Estimates, from a fitted model

# ML-estimated bulk modulus [GPa]; ML-estimated shear modulus [GPa]; ML-estimated thermal conductivity k [W/(m K)]
ZrIn intermetallic: 94, 56, 27.3
In1 N1 Si2 Yb2: 89, 54, 4.24
CaC<sub>4</sub>O<sub>4</sub>: 48.1, 18.5, 5.0
LuZn<sub>3</sub> intermetallic: 83, 45.2, 32.1
BaWS<sub>4</sub> (barium tungsten sulfide): 28.6, 11.3, 1.51
LaGePt3: 140, 51, 12.0
LiSm<sub>3</sub>O<sub>4</sub> (lithium samarium oxide): 116, 66, 16.3
Ba<sub>0.96</sub>La<sub>0.04</sub>Si (barium lanthanum silicide): 36.7, 21.4, 0.98
MnSb<sub>2</sub>H<sub>12</sub>O<sub>12</sub>: 47.9, 24.4, 2.15
ordered NdSb<sub>3</sub>PtSe<sub>4.5</sub>S<sub>3.5</sub>: 41.7, 20.3, 0.76
CuAsZnF (space group P4/nmm): 81, 24.6, 8.5
Ca<sub>4</sub>Ge<sub>2</sub>O<sub>9</sub>H<sub>2</sub>: 73, 36.2, 3.35
Ni<sub>2</sub>Pd intermetallic: 183, 68, 110
Ti0.7V0.3: 113, 31.7, 13.6
Ni<sub>2</sub>B<sub>2</sub>HC: 190, 79, 31.5
CoRh<sub>3</sub> intermetallic: 244, 124, 92
Ti<sub>4</sub>N<sub>3</sub> (titanium nitride): 236, 140, 22.1
PmTeSI<sub>7</sub>: 12.0, 6.3, 0.483
cerium copper oxide CeCu7O12: 175, 72, 8.4
Bi<sub>4</sub>Zr<sub>3</sub> intermetallic: 76, 35.9, 2.67
ZnGe<sub>2</sub>N<sub>2</sub>: 104, 63, 9.1
In<sub>0.47</sub>Ga<sub>0.53</sub>AsO<sub>4</sub>: 82, 42.4, 6.0
OsN3O5: 15.0, 10.1, 3.13
Tc<sub>6</sub>Nb<sub>2</sub>MgBa<sub>3</sub>O<sub>30</sub>: 39.4, 25.1, 1.63